Estimates, from a fitted model

# ML-estimated hardness H [GPa]; ML-estimated Debye temperature θ_D [kelvin]
DyNbB4: 20 793
Ca4NbRhO8: 8 502
Ti4CuC3: 9 611
Al1.05Cr0.2425Ti0.7275Ni1.98: 6.5 408
Ag3BiSe3: 0.9 127
NaSi0.95Au0.05: 2.1 324
GdRh3C0.56B0.44: 6.3 313
PtNbTi: 6.7 303
FeAl2Se4: 2.9 247
O3Ge2: 6.1 339
EuCdFe4: 4.1 286
YW2: 7.4 279
TmRuB4: 20 623
PtVB4 [Pbam]: 20 640